# Estimates from a network trained on simulations for possibly hypothetical materials (not first-principles results)

With ML-r2SCAN, we obtain for cubic NbCoSb (100) (space group F-43m) a work function of 3.97 eV.

With ML-r2SCAN, we obtain for the amorphous alumina/ZrBa interface (remark: a learned potential made the glass) a unrelaxed work of separation of 2.27 J/m².

With ML-r2SCAN, we obtain for trigonal Nb2NiPd3Al2 (space group P3m1) an energy of formation of -0.53 eV/atom.

Calculations on a Ga0.0625In0.9375As/AlSb0.625As0.375 heterostructure, strained to AlAs0.3125Sb0.6875 (001) with ML-HSE06 + SOC (remark: this method failed a lab check) yield an electron barrier from the first layer into the second of 1.16 eV.

Calculations on In0.3125Ga0.6875As0.4375P0.5625/Si0.90625Sn0.09375 on Al0.375Ga0.625As(001) with ML-HSE06 + SOC (remark: this method failed a lab check) yield an electron barrier from the first layer into the second of -0.43 eV.

Calculations on the (010) surface of Ti3Mo (space group Immm) with ML-RPBE yield a work function of 4.33 eV.

Calculations on tetragonal NaOsO4 (space group I4_1/a) with ML-r2SCAN yield a hole mass of 12.9 m_e.

Calculations on a ScGa2 contact to germanium (111) with ML-r2SCAN with HSE06 band edges (remark: this method failed a lab check) yield an electron barrier of 0.36 eV.

With ML-r2SCAN, we obtain for orthorhombic Hf3Si2S (001) (space group Pmmn) a work function of 3.76 eV.

Calculations on the Sb2TeSe2 (0001) (R3m)/praseodymium oxybromide (001) (P4/nmm) heterointerface with ML-r2SCAN+rVV10 with HSE06 band edges (remark: 4f levels left out) yield a valence offset (film less substrate) of 2.71 eV.

Calculations on interstitial Y in trigonal YAsO4 (space group P3_121) with ML-r2SCAN with HSE06 band edges (remark: further charges may be stable) yield a transition level above valence band (0/-1) of 4.63 eV.

Calculations on amorphous Ge22Sb14Se64 with ML-HSE06 (remark: a learned potential made the glass) yield a predicted gap without tail states of 2.23 eV.

With ML-r2SCAN, we obtain for amorphous 66HfO2·34BaO (remark: a learned potential made the glass) a static dielectric constant of 16.1.

With ML-HSE06 + SOC, we obtain for a GaP0.5As0.5/Al0.0625In0.9375P heterostructure, strained to AlP0.8125Sb0.1875 (001) (remark: this method failed a lab check) an electron barrier from the first layer into the second of -0.36 eV.

With ML-HSE06, we obtain for Ge-site B in orthorhombic Ag2CdGeS4 (space group Pmn2_1) (remark: further charges may be stable) a transition level above valence band (0/-1) of 0.25 eV.

With ML-r2SCAN, we obtain for Al as a dilute alloying solute in cubic Fe (space group Fm-3m) a heat of solution from its element of -0.72 eV.